According to ML-r2SCAN with HSE06's shift, amorphous Hf76Ti19In5 oxide (remark: a learned potential made the glass; this method failed a lab check) has a predicted optical band gap E$_{g}$ from the Tauc plot of 4.31 eV.

According to ML-r2SCAN with HSE06's shift, glassy S$_{56}$As$_{37}$Sb$_{7}$ (remark: a learned potential made the glass; this method failed a lab check) has a predicted optical band gap E$_{g}$ from the Tauc plot of 1.91 eV.